ML-r²SCAN gives LaAg6Si2 (P4/mmm) an interband contribution to ε2 at 0.75 eV of 44.

ML-r²SCAN gives Ba5GaCuGe4Au5 (I4/mcm) an interband contribution to ε2 at 0.75 eV of 24.

ML-r²SCAN gives Ti5TaMo2 (Cm) an interband contribution to ε2 at 0.75 eV of 67.

ML-r²SCAN predicts that In2ZnCa3 (#129) has an interband contribution to ε2 at 0.75 eV of 15.

ML-r²SCAN gives Y2V2SiSnC2 (#186) an interband contribution to ε2 at 0.75 eV of 35.

ML-r²SCAN gives TbCuRh2 (#225) an interband contribution to ε2 at 0.75 eV of 41.

ML-r²SCAN predicts that ZnLiYCa (#216) has an interband contribution to ε2 at 0.75 eV of 47.

ML-r²SCAN gives Zn4NiZr5 (#123) an interband contribution to ε2 at 0.75 eV of 43.

ML-r²SCAN predicts that Pt12Ir22Cr8Zn5 (#139) has an interband contribution to ε2 at 0.75 eV of 94.

ML-r²SCAN gives PbTlCs (#160) an interband contribution to ε2 at 0.75 eV of 13.

ML-r²SCAN+rVV10 predicts that CuSn2Te6 (P-31m) has an interband contribution to ε2 at 0.75 eV of 48.

ML-r²SCAN predicts that Ni8Pt2Ga (C2/m) has an interband contribution to ε2 at 0.75 eV of 72.

ML-r²SCAN+rVV10 gives Ba3PbY3Te8 (R-3m) an interband contribution to ε2 at 0.75 eV of 0.43.

ML-r²SCAN predicts that LaSb3Ga (P3m1) has an interband contribution to ε2 at 0.75 eV of 25.

ML-r²SCAN predicts that Cu2Ba3Ho (#160) has an interband contribution to ε2 at 0.75 eV of 37.

ML-r²SCAN gives InPd6Y12 (#204) an interband contribution to ε2 at 0.75 eV of 44.

ML-r²SCAN gives Lu2YSbC2 (#183) an interband contribution to ε2 at 0.75 eV of 11.

ML-r²SCAN gives YSb (#154) an interband contribution to ε2 at 0.75 eV of 5.

ML-r²SCAN gives Au2MgLa3Si3 (#189) an interband contribution to ε2 at 0.75 eV of 27.

ML-r²SCAN predicts that SnIr4Ba2Sb3 (#115) has an interband contribution to ε2 at 0.75 eV of 39.

ML-r²SCAN predicts that Rh2RuFe2Sc10 (#65) has an interband contribution to ε2 at 0.75 eV of 40.

ML-r²SCAN predicts that Ir4Sc5Y (#123) has an interband contribution to ε2 at 0.75 eV of 71.

ML-r²SCAN predicts that Mg7Sr3Ge4 (#12) has an interband contribution to ε2 at 0.75 eV of 22.

ML-r²SCAN gives Cu2Ni4Ge (#166) an interband contribution to ε2 at 0.75 eV of 55.